Approximate values from a learned model for real and hypothetical materials (not calculations).

At the ML model of a dielectric-dependent hybrid with spin–orbit coupling level, β-Ga$_2$O$_3$/β-(In$_{0.25}$Ga$_{0.75}$)$_2$O$_3$, (001) orientation, at the in-plane lattice constant of β-AlIn$_{0.25}$Ga$_{0.75}$O$_3$ (remark: this method failed a lab check) shows a VBO (β-Ga$_2$O$_3$ − β-In$_{0.5}$Ga$_{1.5}$O$_3$) of -0.17 eV.
According to an ML model of a dielectric-dependent hybrid with spin–orbit coupling, β-Al1.25Ga0.75O3/β-Al0.5In0.25Ga1.25O3 on β-In0.25Ga1.75O3(−201) (remark: this method failed a lab check) has a VBO (β-Al$_{1.25}$Ga$_{0.75}$O$_3$ − β-Al$_{0.5}$In$_{0.25}$Ga$_{1.25}$O$_3$) of -0.35 eV.
According to an ML model of a dielectric-dependent hybrid with spin–orbit coupling, KTa$_{0.5}$Nb$_{0.5}$O$_3$/KNbO$_3$, (001) orientation, at the in-plane lattice constant of GdScO$_3$ (remark: this method failed a lab check) has a VBO (KTa$_{0.5}$Nb$_{0.5}$O$_3$ − KNbO$_3$) of -0.09 eV.
According to an ML model of a dielectric-dependent hybrid with spin–orbit coupling, β-(Al$_{0.75}$Ga$_{0.25}$)$_2$O$_3$/β-AlGaO$_3$, ($\bar{2}$01) orientation, at the in-plane lattice constant of β-Ga$_2$O$_3$ (remark: this method failed a lab check) has a VBO (β-Al$_{1.5}$Ga$_{0.5}$O$_3$ − β-AlGaO$_3$) of -0.18 eV.
According to an ML model of a dielectric-dependent hybrid with spin–orbit coupling, KTa$_{0.5}$Sb$_{0.5}$O$_3$/KNbO$_3$, (001) orientation, at the in-plane lattice constant of NdGaO$_3$ (remark: this method failed a lab check) has a VBO (KTa$_{0.5}$Sb$_{0.5}$O$_3$ − KNbO$_3$) of -0.60 eV.
At the ML model of a dielectric-dependent hybrid with spin–orbit coupling level, Sr$_{0.5}$Pb$_{0.5}$TiO$_3$/PbHf$_{0.25}$Sn$_{0.75}$O$_3$, (001) orientation, at the in-plane lattice constant of SrTiO$_3$ (remark: this method failed a lab check) shows a VBO (Sr$_{0.5}$Pb$_{0.5}$TiO$_3$ − PbHf$_{0.25}$Sn$_{0.75}$O$_3$) of 0.47 eV.
According to an ML model of a dielectric-dependent hybrid with spin–orbit coupling, LaGaO3/KTa0.25Nb0.75O3 on LSAT(001) (remark: this method failed a lab check) has a VBO (LaGaO$_3$ − KTa$_{0.25}$Nb$_{0.75}$O$_3$) of -0.04 eV.
At the ML model of a dielectric-dependent hybrid with spin–orbit coupling level, Sr$_{0.5}$Pb$_{0.5}$SnO$_3$/LaGa$_{0.25}$Sc$_{0.75}$O$_3$, (001) orientation, at the in-plane lattice constant of PbZr$_{0.25}$Hf$_{0.75}$O$_3$ (remark: this method failed a lab check) shows a VBO (Sr$_{0.5}$Pb$_{0.5}$SnO$_3$ − LaGa$_{0.25}$Sc$_{0.75}$O$_3$) of 0.40 eV.
According to an ML model of a dielectric-dependent hybrid with spin–orbit coupling, β-(Al$_{0.75}$Ga$_{0.25}$)$_2$O$_3$/β-AlGaO$_3$, (010) orientation, at the in-plane lattice constant of β-Al$_{0.5}$Ga$_{1.5}$O$_3$ (remark: this method failed a lab check) has a VBO (β-Al$_{1.5}$Ga$_{0.5}$O$_3$ − β-AlGaO$_3$) of -0.13 eV.
At the ML model of a dielectric-dependent hybrid with spin–orbit coupling level, NaSbO$_3$/Ba$_{0.5}$Sr$_{0.5}$Zr$_{0.75}$Sn$_{0.25}$O$_3$, (001) orientation, at the in-plane lattice constant of SrTiO$_3$ (remark: this method failed a lab check) shows a VBO (NaSbO$_3$ − Ba$_{0.5}$Sr$_{0.5}$Zr$_{0.75}$Sn$_{0.25}$O$_3$) of -0.43 eV.
According to an ML model of a dielectric-dependent hybrid with spin–orbit coupling, SrHf$_{0.5}$Ti$_{0.5}$O$_3$/YScO$_3$, (001) orientation, at the in-plane lattice constant of BaGeO$_3$ (remark: this method failed a lab check) has a VBO (SrHf$_{0.5}$Ti$_{0.5}$O$_3$ − YScO$_3$) of -0.19 eV.
At the ML model of a dielectric-dependent hybrid with spin–orbit coupling level, Ba0.5Sr0.5ZrO3/PbZrO3 on KNbO3(001) (remark: this method failed a lab check) shows a VBO (Ba$_{0.5}$Sr$_{0.5}$ZrO$_3$ − PbZrO$_3$) of -1.17 eV.
According to an ML model of a dielectric-dependent hybrid with spin–orbit coupling, Sr$_{0.5}$Pb$_{0.5}$Sn$_{0.75}$Ti$_{0.25}$O$_3$/K$_{0.5}$Ag$_{0.5}$NbO$_3$, (001) orientation, at the in-plane lattice constant of KTa$_{0.75}$Nb$_{0.25}$O$_3$ (remark: this method failed a lab check) has a VBO (Sr$_{0.5}$Pb$_{0.5}$Sn$_{0.75}$Ti$_{0.25}$O$_3$ − K$_{0.5}$Ag$_{0.5}$NbO$_3$) of 0.34 eV.
At the ML model of a dielectric-dependent hybrid with spin–orbit coupling level, SrZrO$_3$/CaHfO$_3$, (001) orientation, at the in-plane lattice constant of La$_{0.5}$Y$_{0.5}$ScO$_3$ (remark: this method failed a lab check) shows a VBO (SrZrO$_3$ − CaHfO$_3$) of -0.10 eV.
At the ML model of a dielectric-dependent hybrid with spin–orbit coupling level, Sr$_{0.5}$Pb$_{0.5}$SnO$_3$/PbZr$_{0.25}$Sn$_{0.75}$O$_3$, (001) orientation, at the in-plane lattice constant of LaAl$_{0.75}$Lu$_{0.25}$O$_3$ (remark: this method failed a lab check) shows a VBO (Sr$_{0.5}$Pb$_{0.5}$SnO$_3$ − PbZr$_{0.25}$Sn$_{0.75}$O$_3$) of -0.02 eV.
At the ML model of a dielectric-dependent hybrid with spin–orbit coupling level, K$_{0.5}$Ag$_{0.5}$NbO$_3$/CaSnO$_3$, (001) orientation, at the in-plane lattice constant of CaTiO$_3$ (remark: this method failed a lab check) shows a VBO (K$_{0.5}$Ag$_{0.5}$NbO$_3$ − CaSnO$_3$) of 1.49 eV.
According to an ML model of a dielectric-dependent hybrid with spin–orbit coupling, Ba$_{0.5}$Ca$_{0.5}$Zr$_{0.75}$Sn$_{0.25}$O$_3$/BaSnO$_3$, (001) orientation, at the in-plane lattice constant of La$_{0.5}$Bi$_{0.5}$In$_{0.5}$Y$_{0.5}$O$_3$ (remark: this method failed a lab check) has a VBO (Ba$_{0.5}$Ca$_{0.5}$Zr$_{0.75}$Sn$_{0.25}$O$_3$ − BaSnO$_3$) of -0.02 eV.
According to an ML model of a dielectric-dependent hybrid with spin–orbit coupling, β-Al$_{1.25}$In$_{0.5}$Ga$_{0.25}$O$_3$/β-Ga$_2$O$_3$, (001) orientation, at the in-plane lattice constant of β-Al$_{0.25}$In$_{0.25}$Ga$_{1.5}$O$_3$ (remark: this method failed a lab check) has a VBO (β-Al$_{1.25}$In$_{0.5}$Ga$_{0.25}$O$_3$ − β-Ga$_2$O$_3$) of -0.17 eV.
According to an ML model of a dielectric-dependent hybrid with spin–orbit coupling, β-Al1.5In0.5O3/β-Al1.5Ga0.5O3 on β-Ga2O3(−201) (remark: this method failed a lab check) has a VBO (β-Al$_{1.5}$In$_{0.5}$O$_3$ − β-Al$_{1.5}$Ga$_{0.5}$O$_3$) of 0.32 eV.
At the ML model of a dielectric-dependent hybrid with spin–orbit coupling level, LaScO$_3$/BiGa$_{0.25}$Sc$_{0.75}$O$_3$, (001) orientation, at the in-plane lattice constant of SrTiO$_3$ (remark: this method failed a lab check) shows a VBO (LaScO$_3$ − BiGa$_{0.25}$Sc$_{0.75}$O$_3$) of -0.99 eV.
According to an ML model of a dielectric-dependent hybrid with spin–orbit coupling, SrSn$_{0.5}$Ge$_{0.5}$O$_3$/PbZr$_{0.25}$Ti$_{0.75}$O$_3$, (001) orientation, at the in-plane lattice constant of SrTiO$_3$ (remark: this method failed a lab check) has a VBO (SrSn$_{0.5}$Ge$_{0.5}$O$_3$ − PbZr$_{0.25}$Ti$_{0.75}$O$_3$) of -1.50 eV.
At the ML model of a dielectric-dependent hybrid with spin–orbit coupling level, K$_{0.5}$Na$_{0.5}$TaO$_3$/KTa$_{0.75}$Nb$_{0.25}$O$_3$, (001) orientation, at the in-plane lattice constant of La$_{0.5}$Bi$_{0.5}$Al$_{0.5}$Sc$_{0.5}$O$_3$ (remark: this method failed a lab check) shows a VBO (K$_{0.5}$Na$_{0.5}$TaO$_3$ − KTa$_{0.75}$Nb$_{0.25}$O$_3$) of -0.04 eV.
According to an ML model of a dielectric-dependent hybrid with spin–orbit coupling, KTaO$_3$/K$_{0.5}$Ag$_{0.5}$NbO$_3$, (001) orientation, at the in-plane lattice constant of KTaO$_3$ (remark: this method failed a lab check) has a VBO (KTaO$_3$ − K$_{0.5}$Ag$_{0.5}$NbO$_3$) of -0.49 eV.
At the ML model of a dielectric-dependent hybrid with spin–orbit coupling level, PbZrO$_3$/BaSn$_{0.5}$Ge$_{0.5}$O$_3$, (001) orientation, at the in-plane lattice constant of BaHf$_{0.25}$Ti$_{0.75}$O$_3$ (remark: this method failed a lab check) shows a VBO (PbZrO$_3$ − BaSn$_{0.5}$Ge$_{0.5}$O$_3$) of 0.98 eV.